Surrogate-model predictions for materials that may not exist:

According to ML-r²SCAN+rVV10, melt-quenched amorphous magnesium lead hafnium bismuth oxide (Pb/(Mg+Pb+Hf+Bi) = 0.28, Hf/(Mg+Pb+Hf+Bi) = 0.23, Bi/(Mg+Pb+Hf+Bi) = 0.11) (remark: a learned potential made the glass) has an E of 71 GPa.
According to ML-r²SCAN+U and HSE06, TaFeBa<sub>2</sub>O<sub>6</sub> (space group Fm-3m, no. 225) has a high-frequency relative permittivity of 4.87.
According to ML-r²SCAN+rVV10, a (210)-oriented surface of MoCaAs (space group Pnma, no. 62) has a WF of 3.41 eV.
According to ML-r2SCAN meta-GGA, Sr2PdGeO6 (space group P21/c) has an enthalpy of formation of -2.02 eV per atom.
At the ML-r²SCAN+rVV10 level, the Td-WTe<sub>2</sub>/single-layer SnS junction shows an unrelaxed work of adhesion of 0.32 J m-2.
At the ML-r2SCAN meta-GGA level, the ZnO (10-10)–HfRh interface shows an interfacial energy of -2.49 J m-2.
At the ML-r²SCAN+rVV10 with HSE06 band edges level, Tl(0001) on Ta3N5(110) (pseudobrookite structure) shows an n-SBH of 0.27 eV.
At the ML-r²SCAN+rVV10 level, GdAgI<sub>4</sub> (space group P2<sub>1</sub>/c, no. 14) shows a K<sub>0</sub> of 16.3 GPa.
According to ML-r2SCAN meta-GGA, a single V ↔ Ti site swap in V<sub>2</sub>Ti (space group Cmmm, no. 65) (charge: 0) has a swap energy ΔE<sub>swap</sub> for two nearby atoms of 0.04 eV.
At the ML-r2SCAN meta-GGA level, WZr<sub>2</sub>ZnO<sub>8</sub> (space group P-1, no. 2) shows a m<sub>h</sub>* of 2.61 m0.
At the ML-r²SCAN+rVV10 level, melt-quenched amorphous Ti–Ge–Te (9 at.% Ti, 30 at.% Ge and 61 at.% Te) (remark: a learned potential made the glass) shows an energy of formation of -0.06 eV per atom.
At the ML-HSE06+D3 level, GaZnSbTe (space group R3m, no. 160) shows an enthalpy of formation of -0.34 eV per atom.